# Surrogate-model predictions for real and hypothetical materials

We ran ML-r²SCAN with hybrid band edges on a-La0.7Ba0.3O1.16N0.13/GaP (remark: a learned potential made the glass; this method failed a lab check) and found that its conduction band discontinuity ΔEc (positive if higher in La0.7Ba0.3O1.16N0.13) is 0.58 eV.